# Values estimated by a neural network for materials that may not exist (not simulated directly)

## Sr5As4 [Cmce]
ML-r²SCAN+rVV10 results
shear-wave speed c_s: 2.36 km/s

## sodium thorium titanium nitride (Na2ThTi8N13) [#139]
ML-DFT-PBEsol results
mean atomic volume: 11.1 A^3/atom

## samarium palladium germanide (SmPd6Ge4) [#187]
ML-DFT (r2SCAN) results
reflectance at 650 nm: 51.2 %

## CsGeLuS3 [#63]
ML-r²SCAN+rVV10 shifted to the HSE06 gap results
energy at which direct absorption first reaches 1 per micrometre: 1.87 eV